Surrogate-model predictions

Task: estimate the ML-estimated HSE06 result for one O atom in an interstitial position in the first coordination shell of the Al-on-Si substitution in α-quartz SiO2 in P3221 (remark: shallow levels aren't counted).
Answer: ε(0/-1) above the valence band maximum 2.78 eV

Task: estimate the estimated HSE06 result for the Ca_Al-Te_O pair in alpha-Al2O3 in R-3c.
Answer: charge-conserving binding energy for Ca_Al(0) + Te_O(+2) → Ca_Al–Te_O(+2) 2.42 eV

Q: What does estimated HSE06 give for a Be_i interstitial beside Na on the Ge site in hexagonal GeO2?
A: The binding energy (positive if they attract) (Fermi level at the host's own trapped hole's level) is -0.16 eV.

Task: estimate the ML-HSE06 result for a nearest-neighbor pair of Ca replacing a Ga atom and Al replacing a Ga atom in crystalline InGaZnO4, with Ga and Zn ordered in rows.
Answer: binding energy when E_F lies at the conduction band's bottom 0.04 eV

Task: estimate the estimated HSE06 result for Ag on the Si site next to In on the Si site in Si-I.
Answer: reaction energy gain for Ag_Si(+1) + In_Si(-1) → Ag_Si–In_Si(0) 1.37 eV

Q: What does estimated r2SCAN give for the Cl_N-V_N pair carrying total charge +1 in GaN (wurtzite)?
A: The migration barrier is 4.24 eV.

Q: What does surrogate HSE06 give for a vacancy left by a missing As atom next to one Ge atom in place of a host Ga atom in zinc-blende GaAs?
A: The binding energy (positive if they attract) (Ge_Ga(+1) + v_As(-1) → Ge_Ga–v_As(0)) is 0.74 eV.

Q: What does surrogate HSE06 give for a single N atom replacing O and interstitial Mn on neighbouring sites in m-HfO2 (remark: shallow levels aren't counted)?
A: The energy of the 0/-1 transition below the conduction band bottom is 1.6 eV.

Q: What does estimated r2SCAN give for interstitially diffusing Fe, q = 0 in LaAlO3 (rhombohedral)?
A: The energy barrier for diffusion (excluding formation) is 1.28 eV.

Task: estimate the surrogate r2SCAN result for Cu(i) in the +2 charge state in BAs in F-43m (zinc-blende).
Answer: migration energy 1.33 eV

Q: What does surrogate HSE06 give for S at an O site next to Y in place of one Sc atom in cubic Sc2O3 in Ia-3 (remark: shallow levels aren't counted)?
A: The CBM-referenced depth of ε(+4/+2) is 4.37 eV.

Task: estimate the ML-estimated HSE06 result for the Ta-on-Hf substitution with the W_Zr substitutional defect as its nearest neighbour in Hf0.5Zr0.5O2 in hafnia's polar orthorhombic form, with Hf and Zr in alternate (001) planes (remark: shallow levels aren't counted).
Answer: transition level above valence band (+3/+2) 3.06 eV

Q: What does estimated HSE06 give for substitutional Sn on the Zr site and one As atom in place of a host O atom on neighbouring sites in monoclinic ZrO2 in P21/c (remark: shallow levels aren't counted)?
A: The E(-1/-3) − E_VBM is 4.56 eV.

Q: What does ML-estimated HSE06 give for a nearest-neighbor pair of a Co_i interstitial and substitutional C on the Mg sublattice in MgO in Fm-3m (remark: shallow levels aren't counted)?
A: The +3/+1 thermodynamic level (from VBM) is 3.42 eV.

Q: What does ML-predicted HSE06 give for Mg on Ga's site next to Mo on Ga's site in β-Ga2O3 (remark: shallow levels aren't counted)?
A: The E_C − ε(+1/0) is 1.73 eV.

Q: What does ML-estimated HSE06 give for a nearest-neighbor pair of a H_i interstitial and fluorine replacing a phosphorus atom in zinc-blende InP?
A: The binding energy (positive if they attract) (Fermi level at the conduction band's bottom) is 1.55 eV.